Surrogate-model predictions

Crystal	Functional	Remark	Result
half-Heusler TmNiSb(110) on a pyrochlore-type La2Zr2O7(110) substrate	estimated r2SCAN+rVV10	-	work of separation per unit area 1 J m-2
trigonal ThCu2P2(10-11) on a rhombohedral LaCuO2(01-12) substrate	estimated r2SCAN+rVV10	-	work of separation per unit area 1.17 J m-2
cubic LaNi2(110) on a cubic Mg2Ge(110) substrate	estimated r2SCAN+rVV10	this method failed a lab check: work of separation	work of separation per unit area 2.12 J m-2
hexagonal HfB2(0001) on a HfO2(010) [Pbca] substrate	estimated r2SCAN+rVV10	this method failed a lab check: work of separation	work of separation per unit area 3.46 J m-2
orthorhombic HfSi2(001) on a cubic HoTl(110) substrate	estimated r2SCAN+rVV10	-	work of separation per unit area 2.28 J m-2
CuPd(110) on a Mo-terminated CuAl2-type Mo2B(001) substrate	estimated r2SCAN+rVV10	this method has passed no lab check, and failed one on pairs that react	interface separation energy 4.42 J m-2
P4132 Nb3Al2C(100) on P42/mnm IrO2(110)	estimated r2SCAN+rVV10	-	work of separation per unit area 4.45 J m-2
rhombohedral AlF3(11-20) on a tetragonal CdSnAs2(110) substrate	estimated r2SCAN+rVV10	-	work of separation per unit area 0.37 J m-2
tetragonal MoO2(100) on a FeB-type ZrGe(001) substrate	estimated r2SCAN+rVV10	-	work of separation per unit area 1.4 J m-2
orthorhombic MoGe2(101) on a rosiaite-type PbSb2O6(10-12) substrate	estimated r2SCAN+rVV10	this method failed a lab check: work of separation	work of separation per unit area 1.88 J m-2
Pm-3m PrCd(111) on Fm-3m Pt(111)	estimated r2SCAN+rVV10	-	work of separation per unit area 4.01 J m-2
P-Ti3AlC(100) on a rhombohedral CuAlO2(01-12) substrate	estimated r2SCAN+rVV10	this method failed a lab check: work of separation	work of separation per unit area 2.1 J m-2
hexagonal Ta2GaC(0001) on a tetragonal FePd(101) substrate	estimated r2SCAN+rVV10	-	work of separation per unit area 4.77 J m-2
tetragonal Zr3Te(101) on an orthorhombic CoGe2(110) substrate	estimated r2SCAN+rVV10	-	work of separation per unit area 3.3 J m-2
SiO2(110) [I-42d] on a tetragonal TeO2(110) substrate	estimated r2SCAN+rVV10	-	work of separation per unit area 1.43 J m-2
Tl(0001) on an orthorhombic perovskite-type LaInO3(100) substrate	estimated r2SCAN+rVV10	this method failed a lab check: a work of adhesion's change between two substrates	interface separation energy 0.78 J m-2